Note: every value here is a machine-learned estimate of the named method's result; none was calculated or measured. Some random noise has been added.

For Sn(100) on ZrN(110) (rock salt structure) with S at a dose of 6.8e14 cm^-2 between them (remark: not checked against measurements), the ML-r2SCAN interfacial work of separation is 0.25 J/m2.
For reference, the ML-HSE06 defect-pair binding energy for the Cr_C substitutional defect and Co on a host lattice site in adjacent positions in the diamond lattice (remark: all defects neutral) is about 1.18 eV.
Our ML-r2SCAN estimate of the relaxed adhesion energy (work per area to split the interface, minimized over which surface keeps the impurity) for a layer of Pd(111) on a substrate of MoC(10-10) (tungsten carbide structure) with Cl at an areal density of 8.6 nm^-2 sandwiched between them (remark: not checked against measurements) is 0.6 J/m².
Our ML-HSE06 estimate of the binding energy (neutral pair relative to its separate neutral parts, positive if bound) for a defect pair in rhombohedral LaAlO3 with substitutional Br on the O site next to a single Na interstitial is 0.43 eV.
Entry for the Ni interstitial located at the Ge(001)/Ni2Si boundary (remark: an idealized interface): ML-r2SCAN energy of segregation (dopant at the optimal interface site minus dopant in the semiconductor) = about -1.6 eV.
For an adsorbed Zn atom with a single Se atom replacing S as its nearest neighbour in monolayer MoS2, the ML-HSE06 pair binding strength (energy by which the neutral pair lies below its separate neutral constituents) is 0.8 eV.
For the neutral-state binding energy of substitutional Cu on the Si site and Ba occupying one Ge site side by side in SiGe (F-43m), ML-HSE06 yields 2.1 eV.
Modelling the Cu_Si substitutional defect and the Au-on-Ge substitution in adjacent positions in the SiGe (F-43m) lattice with ML-HSE06, one finds that the pair dissociation energy (energy needed to split the neutral pair into isolated neutral defects) is about 0.9 eV.
